A machine-learned model estimated all of the following values to approximate the stated functional; they are not calculations or measurements. Some random noise has been added.

For the Ag(001)/Ga2O3(100) (β-gallia structure) junction incorporating a sheet density of 1.0e15 Ti atoms per cm² (remark: this method failed a lab check: a work of adhesion's change between two substrates), surrogate r2SCAN+rVV10 gives the relaxed work of separation as 1.8 J/m2.
With the surrogate HSE06 functional, the association energy (energy released on pairing, with all species neutral) for a single As atom replacing W and the Zr_i defect in adjacent positions in the WS2 (P63/mmc) lattice works out to about 1.8 eV.
Entry for the Sb(0001)-on-CoSi2(110) (fluorite structure) interface carrying Mg at a coverage of 1.71 ML (remark: not checked against measurements): surrogate r2SCAN relaxed separation work (lower of the values for leaving the impurity on the film or on the substrate) = about 1.17 J/m2.
The entry for a pair of adjacent defects in monolayer WS2 comprising substitutional P on the W site and Fe on the W sublattice (remark: all defects neutral) records the surrogate HSE06 defect-defect binding energy as 1.39 eV.
Surrogate r2SCAN puts the segregation energy per atom (most stable interface position minus a position inside the semiconductor) for an interstitial Fe atom at the interface between CaSi (CrB type) and Si(110) (remark: an idealized interface) at -1.2 eV.
With the surrogate HSE06 functional, the binding energy for the Cd-on-Ga substitution paired with the Sb-on-As substitution at nearest-neighbour distance in In0.5Ga0.5As, with In and Ga in alternate (001) planes (the real alloy is mostly random) (remark: all defects neutral) works out to about 0.4 eV.
[surrogate r2SCAN] The separation energy per unit area (after relaxation, impurity kept on the side that minimizes the energy) for Rh(111) in contact with PtCoO2(11-20) (delafossite structure) across an interface containing a sheet density of 7.8e14 S atoms per cm² (remark: not checked against measurements) is about 0.97 J/m².
Estimated energy of segregation (dopant at the optimal interface site minus dopant in the semiconductor) for one Cr atom in an interstitial position in the interfacial region of YGe/Si(001) (remark: an idealized interface) (surrogate r2SCAN): about -0.74 eV.
Within the surrogate HSE06 approximation, the interstitial trapping energy (energy before capture minus energy after, neutral charge states throughout) for the Al_i defect bound to a complex of one vacancy and four In on adjoining lattice sites in Si takes the value about 1.3 eV.
Within the surrogate HSE06 approximation, the complex binding energy (sum of the two neutral formation energies minus that of the neutral pair) for a substitutional Sc atom with a single Nb atom replacing Si as its nearest neighbour in Si takes the value 3.3 eV.
